Estimated by a model fitted to DFT

rutile GeO2 (space group P42/mnm), As_Ge-Mn_i complex by ML-HSE06 (remark: shallow levels aren't counted) => thermodynamic +4/+3 level above the valence band 0.74 eV
alpha-Al2O3 (space group R-3c), Sc on Al's site next to Sc on Al's site by estimated HSE06 (remark: shallow levels aren't counted) => +1/0 level relative to the VBM 0.39 eV
anatase TiO2 (space group I41/amd), Cl_O-F_O pair by surrogate HSE06 (remark: shallow levels aren't counted) => E(+8/+4) − E_VBM 0.68 eV
zinc-blende ZnTe, C_i-Cr_i pair by estimated HSE06 (remark: shallow levels aren't counted) => +1/0 level, VBM-referenced 0.75 eV